## MnCr₃Te₈Pd₇Rh in P1
ML-r2SCAN meta-GGA results
predicted bandgap: 0.0 eV

## intermetallic Ru₂IrY₂Au₂ in I4/mmm
ML-r2SCAN meta-GGA results
predicted bandgap: 0.0 eV

## Mn₄SbTe₄ in I-4
ML-r2SCAN meta-GGA results
predicted bandgap: 0.1 eV

## Cr(SO₄)F in Pnma
ML-r2SCAN meta-GGA results
predicted bandgap: 2.7 eV

## K₂ZnSnTe₂S₂ in Fmm2
ML-r²SCAN+rVV10 results
predicted bandgap: 1.4 eV

## lithium aluminum rhodium oxide (Li₃AlRh₂O₆) in C2/m
ML-r2SCAN meta-GGA results
predicted bandgap: 2.2 eV

## Ge₁₅Ag₁₀Cl₂V₂O₂ in P-1
ML-r²SCAN+rVV10 results
predicted bandgap: 0.0 eV

## Mn3Ga2RhAu2 in P4mm
ML-r2SCAN meta-GGA results
predicted bandgap: 0.0 eV

## barium copper aluminum sulfide (BaCu₂AlS₄) in I-42m
ML-r2SCAN meta-GGA results
predicted bandgap: 0.0 eV

## intermetallic Nb₆NiPd in Pm-3
ML-r2SCAN meta-GGA results
predicted bandgap: 0.0 eV

## Zr7Mn2SnN10 in I4/m
ML-r2SCAN meta-GGA results
predicted bandgap: 0.0 eV

## Ba2Pb2Ti3GeO12 in P3m1
ML-r2SCAN meta-GGA results
predicted bandgap: 2.6 eV

## titanium tantalum nitride (TiTa₃N₆) in P2₁/c
ML-r²SCAN+rVV10 results
predicted bandgap: 0.0 eV

## CaPdSiSe₅ in Pc
ML-r2SCAN meta-GGA results
predicted bandgap: 0.6 eV

## europium copper bromide (EuCuBr₃) in P3
ML-r²SCANh results
predicted bandgap: 2.0 eV

## intermetallic ThRe₂Al₁₀ in Cmcm
ML-r2SCAN meta-GGA results
predicted bandgap: 0.0 eV